Approximate values: calculated results with some random noise added.

With approximate PBE0, the binding energy Eb (Si_N⁺ + O_i⁰ -> (Si_N–O_i)⁺, energy cost of separating the pair) for Si on N's site next to interstitial O in beta-Si3N4 (P63/m) (remark: Si_N–O_i(+1) can rearrange into a lower defect; the host may rearrange around Si_N–O_i(+1); Si_N–O_i can rearrange into a lower defect) is 2.80 eV.
With exchange and correlation described by approximate DFT-r2SCAN, the binding energy Eb (V_Zn²⁻ + V_Zn²⁻ -> (V_Zn–V_Zn)⁴⁻, energy cost of separating the pair) for a vacancy of Zn next to a vacancy of Zn in zinc-blende ZnS (F-43m) (remark: v_Zn–v_Zn(-4) is lower with its parts further apart; v_Zn–v_Zn(-4) may not be converged; v_Zn–v_Zn can rearrange into a lower defect) is -1.86 eV.
For reference, the approximate DFT-r2SCAN binding energy Eb (C_O⁶⁺ + N_O⁻ -> (C_O–N_O)⁵⁺, energy cost of separating the pair) for C on O's site next to N on O's site in HfZrO4 (Pc, an ordered alloy) (remark: C_O–N_O(+5) may not be converged; the host may rearrange around C_O(+6); C_O(+6) may not be converged; a level of C_O–N_O may be missing) is 2.99 eV.
This section concerns B on Si's site next to a vacancy of Si in diamond cubic Si (Fd-3m) (remark: the host may rearrange around v_Si(-2)), whose binding energy Eb (Fermi level at the conduction band minimum, energy cost of separating the pair) in approximate DFT-HSE06 is about -0.3 eV.
At the approximate PBE0 level, the binding energy Eb (O_N⁺ + P_Si⁺ -> (O_N–P_Si)²⁺, energy cost of separating the pair) for an oxygen dopant on a nitrogen site paired with a phosphorus dopant on a silicon site in beta-Si3N4 is about -1.17 eV.
In this work, the binding energy Eb (Si_Ga⁺ + V_Ga⁰ -> (Si_Ga–V_Ga)⁺, energy cost of separating the pair) for Si on Ga's site next to a vacancy of Ga in zinc-blende GaP (F-43m) (remark: Si_Ga–v_Ga can rearrange into a lower defect; v_Ga can rearrange into a lower defect) at the approximate DFT-HSE06 level is about 0.18 eV.
Approximate DFT-HSE06 | substitutional aluminum paired with substitutional magnesium in cubic diamond (C) | binding energy Eb (Al_C⁰ + Mg_C⁺ -> (Al_C–Mg_C)⁺, energy cost of separating the pair) | 3.90 eV
